Output of a DFT surrogate for materials that may not exist (not first-principles results)

Within ML-DFT-r2SCAN, BaCu₂Ti₂O₇ (Imm2, no. 44) is found to have a magnitude of the piezoelectric charge constant under hydrostatic pressure of 17.63 pC/N.
Within ML-DFT-r2SCAN, La₂Rh₃FeSb₄ (P-4m2, no. 115) is found to have a stiffness coefficient c12 of 73 GPa.
Within ML-r2SCAN+SOC, Ba2MgZn2F12 (P1) is found to have a coefficient α of the SOC-induced valence-band spin splitting of 0.0750 eV Å.
Ag₂SiSbTe₄ (I4/mmm, no. 139) was studied in ML-r2SCAN+rVV10, where its atomization energy per atom with SOC equals 2.87 eV atom⁻¹.